Learned estimates of DFT results (not calculations)

Calculations on the YGa<sub>6</sub>–BeTe(001) interface with ML-r2SCAN with HSE06 band edges (remark: this method failed a lab check) yield an n-type Schottky barrier height of 1.50 eV.
With ML-HSE, we obtain for nitrogen at the sulfur position in monoclinic silver antimony sulfide (space group C2/c, No. 15) (remark: further charges may be stable) a (0/-1) defect level above the top of the valence band of 0.36 eV.
With ML-r2SCAN+rVV10 with HSE06 band edges, we obtain for interstitial Cu in Cu2MoS4 (space group P-42m) (in the growth that favours it most) (remark: further charges may be stable) a formation energy (E<sub>F</sub> = E<sub>g</sub>/2) of 0.50 eV.
Calculations on rhombohedral CsF<sub>6</sub>Re (space group R-3, No. 148) with ML-r²SCAN yield a hole effective mass m<sub>h</sub>* of 34 mₑ.
With ML-r2SCAN+rVV10 with HSE06 band edges, we obtain for the BaWO<sub>4</sub>(101)/Zn(0001) interface an n-type Schottky barrier height of 2.54 eV.
Calculations on triclinic BO<sub>3</sub>Se<sub>3</sub>Y<sub>3</sub> (space group P-1, No. 2) with ML-HSE yield an estimated electronic band gap of 2.29 eV.
With ML-HSE, we obtain for glassy thallium-antimony-sulfur (12 at.% Tl, 15 at.% Sb and 73 at.% S) (remark: a learned potential made the glass) an estimated bandgap energy with band tails omitted of 1.86 eV.
With ML-r2SCAN with HSE06 band edges, we obtain for Er5Si3 on Si(110), with segregated Sn (remark: this method failed a lab check; 4f levels left out) an n-type Schottky barrier height of 0.36 eV.
With ML-r²SCAN, we obtain for a (100) slab of orthorhombic GdHfNaO<sub>4</sub> (space group Pbcm, No. 57) an ionization energy of 4.76 eV.
Calculations on monoclinic BaCsErTe<sub>3</sub> (space group C2, No. 5) with ML-r²SCAN yield a shear modulus G of 14.5 GPa.
With ML-r2SCAN+rVV10, we obtain for Bi and In on each other's sites in Bi3InSe6 (space group R-3) (charge: 0) a formation energy of a close antisite pair of 0.24 eV.
With ML-r²SCAN, we obtain for the (001) surface of Mg2As2O7 (space group C2/c) a surface energy σ of 0.93 J m-2.
Calculations on a (0001) slab of hexagonal In<sub>3</sub>Tm<sub>5</sub> (space group P6<sub>3</sub>/mcm, No. 193) with ML-r²SCAN yield a surface energy σ of 1.08 J m-2.
With ML-r2SCAN+rVV10, we obtain for glassy Y<sub>19.9</sub>Hf<sub>15.8</sub>Al<sub>1.1</sub>O<sub>63.2</sub> (remark: a learned potential made the glass) a ρ of 7.02 g/cc.
With ML-HSE06+SOC, we obtain for the junction between In<sub>0.0625</sub>Al<sub>0.9375</sub>As<sub>0.5</sub>P<sub>0.5</sub> and AlGaAs (Al content 75%) grown on InP(110) (remark: this method failed a lab check) a ΔE<sub>c</sub> (second layer relative to the first layer) of 0.22 eV.
Calculations on glassy Si<sub>31</sub>Ca<sub>3.4</sub>O<sub>65.5</sub> with ML-r2SCAN+rVV10 (remark: a learned potential made the glass) yield a ρ of 2.32 g/cc.
Calculations on rhombohedral Ir<sub>2</sub>K<sub>3</sub>O<sub>6</sub> (space group R-3, No. 148) with ML-r²SCAN yield a hole effective mass m<sub>h</sub>* of 2.44 mₑ.
Calculations on bilayer ScAgCr<sub>2</sub>Se<sub>6</sub> with ML-r2SCAN+rVV10 (remark: this method failed a lab check) yield an interfacial work of separation of 0.407 J m-2.
Calculations on the (110) surface of C12H9CoO4 (space group C2/c) (from the bulk band edges) with ML-HSE yield an ionization energy of 6.14 eV.
With ML-HSE06+SOC, we obtain for the junction between In<sub>0.25</sub>Ga<sub>0.75</sub>As<sub>0.6875</sub>Sb<sub>0.3125</sub> and Hg<sub>0.25</sub>Cd<sub>0.75</sub>S<sub>0.4375</sub>Se<sub>0.5625</sub> grown on InP(001) (remark: this method failed a lab check) a ΔE<sub>v</sub> (first layer relative to the second layer) of 1.05 eV.
With ML-r²SCAN, we obtain for tetragonal BiSn<sub>4</sub>Sr<sub>3</sub> (space group I4/mcm, No. 140) a formation enthalpy of -0.68 eV atom⁻¹.
Calculations on glassy Ti<sub>21</sub>Nb<sub>6.9</sub>Ca<sub>6.5</sub>O<sub>65.6</sub> with ML-r2SCAN+rVV10 (remark: a learned potential made the glass) yield a ρ of 3.98 g/cc.
With ML-r2SCAN+rVV10 with HSE06 band edges, we obtain for P21/c NdPO4(001) on Cmcm CaSO4(100) (remark: 4f levels left out) a ΔE<sub>v</sub> (film relative to the substrate) of 0.31 eV.
Calculations on monoclinic As<sub>3</sub>CoPt<sub>2</sub> (space group C2/m, No. 12) with ML-r²SCAN yield an estimated electronic band gap of 0.00 eV.